formula & symmetry & system & functional & remark & result \\
\hline
V(110)/monolayer SnO junction & - & - & ML-r2SCAN+rVV10 & - & work per unit area to rigidly separate the interface 1.8 J m⁻² \\
rhombohedral ZnInSbTe & R3m & (11$\bar{2}$0) surface plane & ML-r2SCAN+rVV10 & - & VBM depth below vacuum 5.0 eV \\
monoclinic Y$_2$PO$_5$ & C2/c & Y vacancy migration, ion charge: 3, path: the easiest & ML-r2SCAN+U on a learned potential's paths & - & diffusion energy barrier 2.5 eV \\
Si(110) with a LaNi$_5$ overlayer, with interfacial B & - & - & ML-DFT (r2SCAN) & - & γ$_{int}$ -0.9 J m⁻² \\
triclinic NaHf$_3$Al$_3$Cu$_3$F$_{29}$ & P$\bar{1}$ & - & ML-DFT (r2SCAN) & - & CBM effective mass 17 m0 \\
rhombohedral ordered Hf$_{0.5}$Ti$_{0.5}$N & R$\bar{3}$m & - & ML-DFT (r2SCAN) & - & ρ(300 K) 21 uOhm cm \\
interface of Ga$_{0.375}$In$_{0.625}$Sb with In$_{0.25}$Al$_{0.3125}$Ga$_{0.4375}$Sb, strained to AlSb (110) & - & - & ML-HSE06 + spin-orbit coupling & this method failed a lab check & barrier height for holes going from In$_{0.625}$Ga$_{0.375}$Sb to In$_{0.25}$Al$_{0.3125}$Ga$_{0.4375}$Sb 0.3 eV \\
tetragonal Sr$_2$CrO$_5$ & I4mm & - & ML-DFT (r2SCAN) & - & effective mass of a hole (m*$_h$) 2.8 m0 \\
orthorhombic SrAuAl$_2$ & Immm & - & ML-DFT (r2SCAN) & - & modulus of rigidity 37 GPa \\
trigonal LiMgCrF$_6$ & P$\bar{3}$1c & - & ML-r2SCAN+U and HSE06 & - & static relative permittivity 5.7 \\
triclinic sodium tetracyanidoborate & P$\bar{1}$ & - & ML-r2SCANh & - & ΔH$_f$ 0.0 eV/atom \\
PrOCl(001)/orthorhombic BiVO$_4$(010) heterojunction & - & - & ML-r2SCAN+rVV10 with HSE06 band edges & 4f levels left out & barrier height for holes going from PrOCl to BiVO$_4$ 0.2 eV \\